{"compound": "a-HfSiO4 covered by crystalline Tc3Al, with 7 O/nm² at the interface", "method": "ML-r²SCAN", "remark": "a learned potential made the glass", "work of adhesion Wad for rigid separation [J m⁻²]": 1.49}
{"compound": "palladium monoantimonide (10-12)", "space_group": "P63/mmc", "method": "ML-r²SCAN", "E_ads of CH3 (r2SCAN) [eV]": 0.84}
{"compound": "fcc copper", "system": "Se at infinite dilution", "method": "ML-r²SCAN", "solution energy referenced to the solute's elemental chemical potential [eV]": 0.71}
{"compound": "FeGe4P4", "space_group": "P1", "method": "an ML model of an optimally tuned hybrid with spin-orbit coupling", "predicted bandgap energy [eV]": 1.39}
{"compound": "amorphous Ge–Te–S (22 at.% Ge, 48 at.% Te and 30 at.% S)", "method": "ML-r2SCAN+rVV10", "remark": "a learned potential made the glass", "per-atom formation energy [eV/atom]": -0.06}
{"compound": "amorphous As–Te–Se (15 at.% As, 44 at.% Te and 41 at.% Se)", "method": "ML-r2SCAN+D3", "remark": "a learned potential made the glass", "predicted electronic band gap ignoring tail states [eV]": 1.12}
{"compound": "amorphous Sb70Al25Y5 oxide", "method": "ML-r²SCAN", "remark": "a learned potential made the glass", "predicted energy gap including band tails [eV]": 2.65}
{"compound": "Mn2Cu2C (01-11)", "space_group": "P-3m1", "method": "an ML model of the study of adsorption in HSE06 (starting from r2SCAN's structures)", "sulfur adsorption energy calculated with the HSE06 hybrid functional [eV]": -1.63}
{"compound": "CsYO2", "space_group": "P63/mmc", "method": "ML-r²SCAN", "me* [m0]": 0.54}
{"compound": "KBa2ReH12", "space_group": "P-1", "method": "ML-r²SCAN", "predicted bandgap energy [eV]": 3.44}
{"compound": "Pb3ZrTi2O9", "space_group": "Cm", "system": "Cu_Pb, growth conditions most conducive to defect formation", "method": "ML-r2SCAN with HSE06 band edges", "remark": "further charges may be stable", "formation energy with the Fermi level at midgap [eV]": 1.01}
{"compound": "BaCu2HfS4", "space_group": "I222", "method": "ML-r²SCAN", "static k value": 12.0}
{"compound": "brüggenite (Ca(IO3)2·H2O)", "system": "(100) slab, from the bulk band edges", "method": "ML-HSE", "ionization potential [eV]": 7.69}
{"compound": "Tl3Si2", "space_group": "Pm", "method": "ML-r2SCAN+rVV10", "compression modulus [GPa]": 39.4}
{"compound": "amorphous Zn–As–Sb–S (4 at.% Zn, 50 at.% As, 35 at.% Sb and 11 at.% S)", "method": "ML-r2SCAN+rVV10", "remark": "a learned potential made the glass", "per-atom formation energy [eV/atom]": 0.04}
{"compound": "Rb3Ca2NpS6", "space_group": "C2/m", "method": "ML-r²SCAN", "me* [m0]": 6.2}
{"compound": "interface between aluminum(001) and aluminum phosphate (10−12) (berlinite structure)", "method": "ML-r2SCAN+rVV10 with HSE06 band edges", "n-type Schottky barrier [eV]": 2.32}
{"compound": "cadmium deposited on AlGaN2(10-10)", "method": "ML-r2SCAN with HSE06 band edges", "remark": "this method failed a lab check", "n-type Schottky barrier [eV]": 1.95}
{"compound": "CaFrSF", "space_group": "R-3m", "method": "ML-r2SCAN+rVV10", "predicted bandgap energy [eV]": 3.15}
{"compound": "Pt5GaPd", "space_group": "P4/mmm", "method": "ML-r²SCAN", "ωp [eV]": 5.50}
{"compound": "Ca4Y4Al2Pd3Au3", "space_group": "P-4m2", "method": "ML-r²SCAN", "ωp [eV]": 2.95}
{"compound": "Mg2RuIrAs2", "space_group": "P-1", "method": "ML-r²SCAN", "E_f [eV/atom]": -0.44}
{"compound": "Ca5Ir", "space_group": "Pnma", "method": "ML-r²SCAN", "shear modulus G [GPa]": 13.6}
{"compound": "Ra4YSbO8", "space_group": "Cmmm", "method": "ML-r²SCAN", "me* [m0]": 0.40}